| Compound | Space group | Method | E_f [eV atom⁻¹] |
|---|---|---|---|
| RhRu2O6 | P42/mnm | ML-r²SCAN | -1.14 |
| monoclinic RbAuSnSe3 (rubidium gold tin selenide) | C2/m, No. 12 | ML-r²SCAN+rVV10 | -0.65 |
| tetragonal ZnFeWF9 (zinc iron tungsten fluoride) | P-42_1c, No. 114 | ML-r²SCAN+U | -2.65 |
| monoclinic Cr3 Ge2 O35 S4 Se6 | P2_1, No. 4 | ML-r²SCAN | -1.27 |
| orthorhombic Ho3Hf5Ti3Ni5 intermetallic | Imma, No. 74 | ML-r²SCAN | -0.26 |
| hexagonal Ba3 Dy1 Ir1 O9 Ru1 | P6_3mc, No. 186 | ML-r²SCAN+U | -2.51 |
| Sr3Ta5Nb5CoO19 | P21/m | ML-r²SCAN | -2.77 |
| BaMg2Si2O7 | C2 | ML-r²SCAN+rVV10 | -3.18 |